Rough figures, taken from calculations and perturbed at random

approximate r2SCAN run on SiGe, H_i in the +1 charge state, ordered zinc-blende finished: migration barrier (in all three dimensions) = 0.07 eV